Estimates for ideal, clean interfaces

formula  method  remark  work of separation [J/m²]
TiSi2(111) [Fddd] with a NiB(111) [Cmcm] overlayer  ML-r²SCAN+rVV10  -  2.31
Cmcm YSi(001) on C2/m MgMoO4(110)  ML-r²SCAN+rVV10  this method failed a lab check: work of separation  0.91
LiGa(111) [Fd-3m] with a Co(111) [Fm-3m] overlayer  ML-r²SCAN+rVV10  -  2.5
Nb2O5(001) [C2/c] with a Ta2C(10-10) [P-3m1] overlayer  ML-r²SCAN+rVV10  this method failed a lab check: work of separation  3.53
film of Pt(001) on BaO-terminated BaSnO3(001)  ML-r²SCAN+rVV10  this method failed a lab check: a work of adhesion's change between two substrates  1.2
B(01-12) [R-3m] with a ZnSiN2(010) [Pna2_1] overlayer  ML-r²SCAN+rVV10  -  4.53
K2SiF6(111) [Fm-3m] with an In(101) [I4/mmm] overlayer  ML-r²SCAN+rVV10  this method failed a lab check: work of separation  0.19
P63/mcm Y5Si3(10-10) on P63/mmc Zr(0001)  ML-r²SCAN+rVV10  -  3.02
I4/mmm SrGa4(103) on P63/mmc SrAgP(10-10)  ML-r²SCAN+rVV10  this method failed a lab check: work of separation  1.1
P4/mmm FePt(101) on Pm-3m TlBr(100)  ML-r²SCAN+rVV10  this method failed a lab check: work of separation  0.49
Fm-3m NaH(100) on Pm-3m CsHgF3(100)  ML-r²SCAN+rVV10  -  1.37
film of Ir(111) on Si-terminated Mo3Si(110)  ML-r²SCAN+rVV10  this method has passed no lab check, and failed one on pairs that react  4.87
Ge2Sb2Te5(0001) [P-3m1] with a C(111) [Fd-3m] overlayer  ML-r²SCAN+rVV10  -  1.16
ZnGeP2(110) [I-42d] with a HfRu(110) [Pm-3m] overlayer  ML-r²SCAN+rVV10  this method failed a lab check: work of separation  2.9
Ta3B2(110) [P4/mbm] with an Ir(100) [Fm-3m] overlayer  ML-r²SCAN+rVV10  -  6.86
TlBr(100) [Pm-3m] with a Si(110) [Fd-3m] overlayer  ML-r²SCAN+rVV10  -  0.74
TiO2(110) [P4_2/mnm] with a Ni2Ge(001) [Pnma] overlayer  ML-r²SCAN+rVV10  this method failed a lab check: work of separation  1.18
Fd-3m MgCu2(110) on P63/mmc Ti(10-10)  ML-r²SCAN+rVV10  -  3.57
Cu3Sn(021) [Pmmn] with a Ho(10-11) [P6_3/mmc] overlayer  ML-r²SCAN+rVV10  -  2.73
Pm-3m YPd3(100) on I-43m Ca4Al6O13(100)  ML-r²SCAN+rVV10  this method failed a lab check: work of separation  1.57
BiNbO4(100) [Pnna] with a BiTaO4(010) [Pnna] overlayer  ML-r²SCAN+rVV10  -  0.54
AlPO4(0001) [P3_121] with an InF3(0001) [R-3c] overlayer  ML-r²SCAN+rVV10  -  2.27
HfO2(110) [Pca2_1] with a V3B2(110) [P4/mbm] overlayer  ML-r²SCAN+rVV10  this method failed a lab check: work of separation  2.82
BeAl2O4(101) [Pnma] with a TaO2(100) [P4_2/mnm] overlayer  ML-r²SCAN+rVV10  this method failed a lab check: work of separation  2.32